Estimates, from a fitted model

For each compound: ML-estimated electron affinity EA [eV]; ML-estimated enthalpy of formation [eV atom⁻¹]; ML-estimated bandgap [eV]; ML-estimated bulk modulus K [GPa]
ClCs₀.₀₅Rb₀.₉₅ 0.36, -2.24, 8.3, 16.5
H₆C₁.₉₉Ga₀.₀₁SeSCl₂ 3.4, -0.21, 2.9, 9.6
CsTeCl3 (Pm-3m) 3.6, -1.33, 2.2, 13.7
ZnH₂C₂ClN₃ 2.7, -0.14, 4.7, 17.9
Ag₄Ba₂SnTe₆ 3.8, -0.76, 0.9, 28.9
CsMn 1.8, 0.11, 2.2, 10.0
Br₃CN₂Rb₅Sn 1.6, -1.01, 2.4, 15.3
C0.9S0.1H6NGeBr3 3.6, -0.43, 2.3, 10.7
Bi2Se1.2S1.8 4.9, -0.31, 0.56, 42.2
Cs₂CuF₄ 3.0, -2.57, 3.4, 27.1
Br5CH14N3Sn 3.1, -0.48, 3.1, 12.0
trigonal BaGeK₂Te₄ (No. 144) 3.5, -1.06, 1.6, 17.5
KN₃S₃ZnZr₃ 2.8, -1.61, 2.3, 77
monoclinic C₃CdN₃O₃Rb (No. 14) 1.7, -0.76, 4.6, 20.6